A fitted model's guesses for known or invented materials (not simulated directly)

With ML-r2SCAN with hybrid band edges, we obtain for the amorphous Hf$_{0.9}$Al$_{0.1}$O$_{1.95}$/AlGaAs$_{2}$ heterojunction (remark: a learned potential made the glass; this method failed a lab check) a ΔE$_{c}$ (Hf$_{0.9}$Al$_{0.1}$O$_{1.95}$ relative to AlGaAs$_{2}$) of 1.39 eV. Calculations on the interface between ZrAg and AlP(001) with ML-r2SCAN meta-GGA yield a specific interface energy γ$_{i}$ of -0.14 J/m^2.